Calculated results with some random noise added

baddeleyite-type HfO2, S occupying one O site and interstitial Li on neighbouring sites | approximate HSE06 (remark: some electrons of S_O–Li_i(0) may be the host's own; some electrons of S_O–Li_i(-1) may be the host's own; a level of S_O–Li_i may be missing) | 0/-1 charge-state transition energy above the VBM 4.87 eV